Estimated by a model fitted to DFT

Within surrogate HSE06, Al on Zr's site next to interstitial Zr in monoclinic ZrO2 in P21/c is found to have an E_bind for Al_Zr⁻ + Zr_i⁴⁺ -> (Al_Zr–Zr_i)³⁺ (> 0 is attractive) of 2.17 eV.

A complex of a substitutional Be impurity at the Ga site and a substitutional Hf impurity at the Ga site in gallium nitride was studied in estimated HSE06, where its E_bind for neutral defects (> 0 is attractive) equals 3.38 eV.

Within surrogate HSE06, a complex of a substitutional Li impurity at the Si site and a Co interstitial defect in zircon-type ZrSiO4 is found to have an E_bind for Li_Si²⁻ + Co_i²⁺ -> (Li_Si–Co_i)⁰ (> 0 is attractive) of 3.38 eV.

Vacancy-mediated S diffusion on the N sublattice in silicon nitride in P6_3/m (β-phase, q=0) was studied in surrogate r2SCAN, where its migration barrier equals 5.14 eV.

Sn on Hf's site next to interstitial Co in HfO2 in Pca21 was studied in surrogate HSE06, where its E_bind for Sn_Hf²⁻ + Co_i⁻ -> (Sn_Hf–Co_i)³⁻ (> 0 is attractive) equals 0.49 eV.

Within ML-predicted HSE06, a complex of a substitutional Ge impurity at the Hf site and a Cu interstitial defect in ordered Hf0.5Zr0.5O2 in Pc (ordered alloy structure) (remark: shallow levels aren't counted) is found to have a (2+/+) defect level above the top of the valence band of 2.41 eV.

Within ML-HSE06, a complex of a substitutional Be impurity at the La site and a substitutional Sc impurity at the La site in hexagonal lanthana (remark: shallow levels aren't counted) is found to have a (-/3-) defect level above the top of the valence band of 5.03 eV.

Ga on In's site next to Sn on In's site in zinc-blende InP in F-43m was studied in ML-predicted HSE06, where its E_bind for Ga_In⁰ + Sn_In⁺ -> (Ga_In–Sn_In)⁺ (> 0 is attractive) equals 0 eV.

Within ML-estimated HSE06, a complex of a substitutional Mg impurity at the Ga site and a Fe interstitial defect in β-gallium(III) oxide (remark: shallow levels aren't counted) is found to have a (2+/+) defect level above the top of the valence band of 0.25 eV.

Within surrogate HSE06, a complex of a substitutional As impurity at the Si site and a substitutional S impurity at the C site in 4H-silicon carbide in P6_3mc (remark: shallow levels aren't counted) is found to have a (2+/+) defect level above the top of the valence band of 1.52 eV.

Within ML-predicted HSE06, a complex of a substitutional As impurity at the O site and a substitutional Be impurity at the Si site in disilicon dinitride oxide in Cmc2_1 is found to have an E_bind for As_O⁰ + Be_Si⁻ -> (As_O–Be_Si)⁻ (> 0 is attractive) of 2.24 eV.

Within estimated HSE06, As on Al's site next to interstitial Cr in rhombohedral LaAlO3 in R-3c is found to have an E_bind for neutral defects (> 0 is attractive) of 0.73 eV.

Be hopping between interstitial positions in gallium arsenide (q=0) was studied in estimated r2SCAN, where its migration barrier equals 0.81 eV.

Cl hopping between interstitial positions in magnesium oxide (q=-1) was studied in ML-predicted r2SCAN, where its migration barrier equals 1.48 eV.

Within ML-predicted HSE06, a complex of a substitutional Be impurity at the Al site and a Cl interstitial defect in corundum (aluminum oxide) (remark: shallow levels aren't counted) is found to have a (2+/+) defect level below the bottom of the conduction band of 7.43 eV.

F on O's site next to interstitial Cu in wurtzite BeO in P63mc was studied in ML-estimated HSE06, where its E_bind for neutral defects (> 0 is attractive) equals 3.32 eV.

Within ML-HSE06, As on N's site next to C on N's site in wurtzite AlN in P63mc is found to have an E_bind for As_N⁺ + C_N⁰ -> (As_N–C_N)⁺ (> 0 is attractive) of 1.39 eV.

Within estimated HSE06, a complex of a substitutional Cd impurity at the W site and a Be interstitial defect in 2H-tungsten disulfide is found to have an E_bind for neutral defects (> 0 is attractive) of 3.33 eV.

Within surrogate HSE06, As hopping between interstitial positions in germania in P4_2/mnm (rutile, q=-1) is found to have a migration barrier of 0.98 eV.

Vacancy-mediated Ru diffusion on the C sublattice in titanium carbide in Fm-3m (rock-salt) was studied in surrogate r2SCAN, where its migration barrier equals 4.6 eV.

Within ML-HSE06, a complex of substitutional Au and substitutional F in silicon is found to have an E_bind for EF at midgap (> 0 is attractive) of 2.22 eV.

Within surrogate HSE06, a complex of a substitutional Ba impurity at the Si site and a substitutional Zn impurity at the Si site in hafnon (hafnium silicate) is found to have an E_bind for Ba_Si⁻ + Zn_Si²⁻ -> (Ba_Si–Zn_Si)³⁻ (> 0 is attractive) of -0.1 eV.

Within surrogate r2SCAN, Sc hopping between interstitial positions in yttria in Ia-3 (bixbyite, q=+1) is found to have a migration barrier of 1.65 eV.

A complex of a substitutional W impurity at the B site and a Co interstitial defect in hexagonal boron nitride was studied in ML-predicted HSE06, where its E_bind for neutral defects (> 0 is attractive) equals 2.53 eV.